Machine-learning estimates, not calculations

Task: estimate the ML-estimated r2SCAN+rVV10 result for YNi₂(110) covered by SrPd₅(112̄1).
Answer: work of separation 3.44 J/m²

Q: What does ML-estimated r2SCAN+rVV10 give for perovskite CaSnO₃(010) covered by ZnIn₂Se₄(001)?
A: The work of separation is 1.21 J/m².

Task: estimate the ML-estimated r2SCAN+rVV10 result for YbIn(111) covered by Rh(111).
Answer: work of separation 3.29 J/m²

Q: What does ML-estimated r2SCAN+rVV10 give for ZnIn₂Te₄(001) covered by RuAs₂(101)?
A: The work of separation is 1.28 J/m².

Task: estimate the ML-estimated r2SCAN+rVV10 result for ZrSi₂(021) covered by YSi(010).
Answer: work of separation 2.13 J/m²

Task: estimate the ML-estimated r2SCAN+rVV10 result for Cmcm TlI(001) on Fm-3m YN(100).
Answer: work of separation 0.47 J/m²

Q: What does ML-estimated r2SCAN+rVV10 give for PtCoO₂(0001) covered by Mo₅Si₃(101)?
A: The work of separation is 6.3 J/m².

Task: estimate the ML-estimated r2SCAN+rVV10 result for P2/c ScNbO4(110) on Pnma GdAlO3(001).
Answer: work of separation 2.54 J/m²

Task: estimate the ML-estimated r2SCAN+rVV10 result for MgF₂(101) covered by TaSi₂(0001) (remark: this method failed a lab check: work of separation).
Answer: work of separation 0.75 J/m²

Q: What does ML-estimated r2SCAN+rVV10 give for CuInTe₂(110) covered by In(001) (remark: this method failed a lab check: work of separation)?
A: The work of separation is 0.61 J/m².

Task: estimate the ML-estimated r2SCAN+rVV10 result for Ni₃P(110) covered by NdTe(100).
Answer: work of separation 1.83 J/m²

Q: What does ML-estimated r2SCAN+rVV10 give for InGaAs₂(112) [zincblende (110)] covered by ZnTe(110)?
A: The work of separation is 1.16 J/m².

Q: What does ML-estimated r2SCAN+rVV10 give for cubic CdSe(110) covered by K₂O(110)?
A: The work of separation is 1.12 J/m².

Q: What does ML-estimated r2SCAN+rVV10 give for CaF₂(111) covered by SrGeTeO₆(0001)?
A: The work of separation is 0.32 J/m².

Task: estimate the ML-estimated r2SCAN+rVV10 result for Ta₂N(101̄0) covered by ScRh₃(111).
Answer: work of separation 4.45 J/m²

Task: estimate the ML-estimated r2SCAN+rVV10 result for Be(0001) on a C40-structured TaSi₂(0001) substrate (remark: this method has passed no lab check, and failed one on pairs that react).
Answer: work of separation 3.08 J/m²

Q: What does ML-estimated r2SCAN+rVV10 give for ThNiSn(110) covered by tetragonal MoO₂(100) (remark: this method failed a lab check: work of separation)?
A: The work of separation is 1.8 J/m².

Task: estimate the ML-estimated r2SCAN+rVV10 result for La(001) on a sinoite-structured Si₂N₂O(110) substrate (remark: this method failed its lab check).
Answer: work of separation 2.53 J/m²

Task: estimate the ML-estimated r2SCAN+rVV10 result for KZnF₃(100) covered by NbRh₃(100) (remark: this method failed a lab check: work of separation).
Answer: work of separation 1.75 J/m²

Task: estimate the ML-estimated r2SCAN+rVV10 result for TmMg(100) covered by YGe(001).
Answer: work of separation 2.07 J/m²

Task: estimate the ML-estimated r2SCAN+rVV10 result for Pm-3m YZn(110) on I4/mmm TiAl3(112).
Answer: work of separation 2.64 J/m²

Task: estimate the ML-estimated r2SCAN+rVV10 result for Co₂AlSi₂(112̄0) covered by LaSn₃(110).
Answer: work of separation 1.95 J/m²

Q: What does ML-estimated r2SCAN+rVV10 give for Fe(110) on an ilmenite-structured MgTiO₃(101̄4) substrate (remark: this method failed a lab check: a work of adhesion's change between two substrates)?
A: The work of separation is 1.74 J/m².

Q: What does ML-estimated r2SCAN+rVV10 give for R-3m RbTbSe2(11-20) on Cmc21 Sr2Nb2O7(010)?
A: The work of separation is 0.68 J/m².